Machine-learning estimates, not calculations

We ran ML-r2SCAN+rVV10 on P-6m2 ZrTe(11-20) on Fm-3m Th(111) and found that its ideal work of separation is 2.05 J/m^2. We ran ML-r2SCAN+rVV10 on Cmc21 MoP2(010) on C2/c LaNbO4(110) (remark: this method failed a lab check: work of separation) and found that its ideal work of separation is 0.75 J/m^2. We ran ML-r2SCAN+rVV10 on P63/m Nb3Te4(10-10) on P2/c InTaO4(110) (remark: this method failed a lab check: work of separation) and found that its ideal work of separation is 1.33 J/m^2. We ran ML-r2SCAN+rVV10 on a film of W(110) [Im-3m] on Pd3P2S8(0001) [P-3m1] (remark: this method failed a lab check: work of separation) and found that its ideal work of separation is 1.49 J/m^2. When Pnma HfSi(001) on Pmn21 Ag3PS4(010) is calculated with ML-r2SCAN+rVV10 (remark: this method failed a lab check: work of separation), the ideal work of separation is 1.29 J/m^2. When Tl(0001) bonded to BiOCl(001) (matlockite structure) is calculated with ML-r2SCAN+rVV10 (remark: this method failed a lab check: a work of adhesion's change between two substrates), the ideal work of separation is 0.42 J/m^2. When a film of NdSe(100) [Fm-3m] on YPd3(111) [Pm-3m] is calculated with ML-r2SCAN+rVV10, the ideal work of separation is 1.97 J/m^2. When Pmmn CuTe(001) on Pnma BaCO3(100) is calculated with ML-r2SCAN+rVV10 (remark: this method failed a lab check: work of separation), the ideal work of separation is 0.26 J/m^2. When a film of NbN(10-12) [P-6m2] on AlTi4N3(0001) [P6_3/mmc] is calculated with ML-r2SCAN+rVV10, the ideal work of separation is 4.53 J/m^2. We ran ML-r2SCAN+rVV10 on P63/mmc TaS2(0001) on P6/mmm NbAu2(10-11) and found that its ideal work of separation is 1.47 J/m^2. When a film of Ag2GeS3(100) [Cmc2_1] on Ge(110) [Fd-3m] is calculated with ML-r2SCAN+rVV10, the ideal work of separation is 0.73 J/m^2. When a film of InTe(111) [Fm-3m] on Nb3Ge(100) [Pm-3n] is calculated with ML-r2SCAN+rVV10, the ideal work of separation is 2.41 J/m^2. We ran ML-r2SCAN+rVV10 on Pnma ZrPtGe(100) on R-3m NaYS2(10-14) (remark: this method failed a lab check: work of separation) and found that its ideal work of separation is 1.75 J/m^2. We ran ML-r2SCAN+rVV10 on Zr(0001) bonded to CaCO3(10−14) (calcite structure) (remark: this method failed a lab check: a work of adhesion's change between two substrates) and found that its ideal work of separation is 1.1 J/m^2. When Fm-3m Pb(111) on Fm-3m PbS(100) is calculated with ML-r2SCAN+rVV10 (remark: this method failed a lab check: work of separation), the ideal work of separation is 0.58 J/m^2. When P-62m Pt2Ge(10-10) on P213 PdGa(100) is calculated with ML-r2SCAN+rVV10, the ideal work of separation is 2.83 J/m^2.